Approximate values from a learned model for real and hypothetical materials.

At the ML-r²SCAN level, Pt6MnBi2 (P-62m) shows a plasma frequency of 3.2 eV.